Properties predicted by machine learning for known or invented materials:

Crystal, Symmetry, Theory, Remark, Result
LiNiAs, P4/nmm, ML-r²SCAN, -, bulk modulus 66 GPa
"amorphous antimony-tellurium-selenium (12 at.% Sb, 14 at.% Te and 74 at.% Se)", -, ML-r2SCAN+rVV10, a learned potential made the glass, mass density 4.8 g/cm³